Estimates, from a fitted model

# ML-estimated bulk modulus [GPa]; ML-estimated volume per atom [Å^3]; ML-estimated Young's modulus [gigapascals]
V0.9Cr0.1S1.33 | 97, 15.98, 130
Cd4Ge2O7(OH)2 | 80, 12.55, 74
Ca3AlN (Pm-3m) | 54, 23.0, 80
Sb0.01Bi0.99Mo6S8 | 80, 18.59, 80
KTlSe2 | 20.8, 29.0, 31
Dy0.97Gd0.03RhO3 | 204, 11.41, 210
Cu1.8Co0.2O4S | 54, 12.46, 56
CeRh5 | 187, 16.68, 210
Cu0.744Ca0.186O2 | 70, 11.88, 90
Pt0.91Ta0.09O2 | 225, 11.20, 200
NbRu0.3Co0.7P | 228, 13.20, 310
Na3Pt2I8Cl3 | 15.9, 33.5, 16
Lu0.51Y0.49N | 185, 13.89, 320
CeCrRu | 118, 18.06, 80
BaFe2As1.76P0.24 | 72, 20.1, 110
Cr2Ag1.02K0.98O7 | 31.1, 15.36, 32